Estimates, from a fitted model

For each compound: ML-estimated volume per atom [Å³]; ML-estimated bulk modulus [GPa]; ML-estimated Young's modulus [GPa]
MnCaNaH2OCl6: 19.68, 24.4, 28
AlMg3HO4: 9.25, 133, 220
MnAlSiO4F (C2/c): 10.45, 144, 190
InLiGe2O6: 11.93, 103, 130
cobalt iron molybdenum oxide Co2FeMoO6 (P21/c, No. 14): 10.78, 138, 120
La2Ca2GeS7: 23.8, 56, 69
Sc-In-Fe compound Sc2InFe: 19.15, 83, 110
V2MgH4O4: 8.04, 91, 140
thallium zinc bromide Tl3ZnBr5: 32.3, 16.0, 20
GdNbH5CO7 (P-1, No. 2): 10.44, 54, 63
Bi4HgCs10I6Br18: 41.1, 11.9, 16
strontium tin chloride SrSnCl6: 29.2, 14.3, 18
F4MoNa2O2: 13.97, 31.5, 46
MnGe2H2NO3 (Pbca, No. 61): 12.66, 42.8, 60
La21Mn8As7Ir12: 23.9, 79, 75
PHC5BrO5: 14.34, 11.6, 16
Eu2P9Pd3: 18.80, 81, 110
BC5H12ClO: 9.60, 9.3, 12
SrSb2Hg2: 29.4, 42.1, 40
zinc magnesium fluoride ZnMg2F6: 11.06, 98, 120
ZnGa2Ag: 16.97, 78, 73
Li4B9Se9 (P-1): 17.92, 28.3, 45
SrB2H13C3: 9.40, 17.4, 24
NiAl2H8: 9.12, 34.2, 66
Cs3La2Zn3B5S15: 24.5, 25.0, 37
sodium ruthenium fluoride Na2RuF6: 13.41, 38.4, 47
magnesium selenate: 12.03, 62, 110
SiH12RuCs5OF7: 16.36, 14.7, 17
magnesium aluminum selenide MgAl2Se4: 23.8, 44.3, 58
H8C2SN4O4: 9.42, 14.6, 19
HgCl0.55I0.45: 30.7, 17.2, 20
aluminum gallium nitride Al0.85Ga0.15N: 10.60, 204, 300